Estimates, from a fitted model

Columns: ML-estimated Debye temperature [K]; ML-estimated linear thermal expansivity [10⁻⁶ K⁻¹]; ML-estimated isotropic shear modulus [GPa]; ML-estimated formation enthalpy per atom [eV/atom]; ML-estimated bulk modulus [gigapascals]
SrB2Rh3 (#191) | 470, 9, 102, -0.60, 190
Zn2ScGe2 | 340, 16, 45.3, -0.41, 80
BaZnAs0.4P0.6F | 310, 16, 33.3, -2.05, 58
Na6NiSn2P4S18 | 240, 21, 11.8, -0.78, 23
CdSiSb2 | 220, 6.0, 24.8, -0.03, 56
Ce2Mn3Si5 | 420, 13, 74, -0.63, 110
ZnSnCu2S2Se2 | 270, 10, 26.7, -0.53, 65
YbSb12Rh4 | 250, 10, 45.9, -0.44, 100